Throughout this document, values are a machine-learned model's estimates of what the named functional would produce, not calculations or measurements. Some random noise has been added.

The ML-predicted hybrid DFT (HSE06) prediction for the binding energy (positive if they attract) (between neutral defects) of a Cr interstitial defect adjacent to B replacing Ga in zinc-blende gallium arsenide (F-43m, cubic) is 1.0 eV.
Within the ML-predicted hybrid DFT (HSE06) approximation, the Eb (neutral pair from neutral constituents, energy cost of separating the pair) for a Ru–Hf defect pair (Ru_La–Hf_La) in rhombohedral AlLaO3 (#167) takes the value 0.99 eV.
Our ML-predicted hybrid DFT (HSE06) estimate of the binding energy (positive if they attract) (between neutral defects) for zirconium-site sodium complexed with zirconium-site iron (NaZr–FeZr) in zircon-type ZrSiO4 is 1.0 eV.
For Cd on Sn's site next to Cl on O's site in rutile SnO2 (P42/mnm), the ML-predicted hybrid DFT (HSE06) binding energy of the complex (energy released on pairing) for neutral defects is about 3.5 eV.
Our ML-predicted hybrid DFT (HSE06) estimate of the E_b (neutral pair from neutral constituents, positive if bound) for Mn on the Sn site neighboring C on the O site in rutile SnO2 is 2.10 eV.
ML-predicted hybrid DFT (HSE06) binding energy (positive if they attract) (between neutral defects) for a Be–Ti defect pair (BeAl–TiAl) in aluminum arsenide: 2.1 eV.
With ML-predicted hybrid DFT (HSE06), the binding energy (positive if they attract) (between neutral defects) for N on O's site next to Se on O's site in anatase TiO2 (I41/amd) is 0.3 eV.
Q: What is the ML-predicted hybrid DFT (HSE06) association energy (neutral defects, positive = bound) for the Sb_Te–N_Te center in cubic cadmium telluride? A: about 0.4 eV.
The ML-predicted hybrid DFT (HSE06) data give the binding energy (positive if they attract) (between neutral defects) for the H(C)–Oᵢ pair in 4H-carborundum as 4.95 eV.
For interstitial S paired with interstitial Mo in rutile titanium dioxide (P4₂/mnm), ML-predicted hybrid DFT (HSE06) gives the pairing energy for neutral defects (positive if bound) as 2.0 eV.
Here the binding energy E_b (neutral defects, energy released on pairing) for a defect pair of substitutional C on the O site and substitutional H on the O site in disilicon dinitride oxide (Cmc21, orthorhombic) is given by ML-predicted hybrid DFT (HSE06) as 0.5 eV.
Based on ML-predicted hybrid DFT (HSE06), the pairing energy (isolated defects minus complex) for neutral defects for the (Va_O–Pt_In) defect complex in bixbyite In₂O₃ is estimated at about 0.07 eV.
The ML-predicted hybrid DFT (HSE06) functional places the binding energy (positive if they attract) (between neutral defects) for a N–Ru defect pair (N_{O}–Ru_{i}) in cuprite Cu2O at 1.9 eV.
Method: ML-predicted hybrid DFT (HSE06); property: binding energy (positive if they attract) (between neutral defects); structure: the vacancy–Co complex (V_O–Co_La) in hexagonal lanthanum oxide (P-3m1); value: 1.8 eV.
ML-predicted hybrid DFT (HSE06) E$_{bind}$ (neutral pair from neutral constituents, isolated defects minus complex) for the ($\mathrm{H_{i}}$–$\mathrm{Mg_{Ge}}$) defect complex in rutile germanium dioxide: 4.2 eV.
For Sn on Sr's site next to interstitial Pt in tetragonal SrTiO3 (I4/mcm), the binding energy of the complex (neutral pair from neutral constituents, positive = bound) expected from ML-predicted hybrid DFT (HSE06) is 1.5 eV.
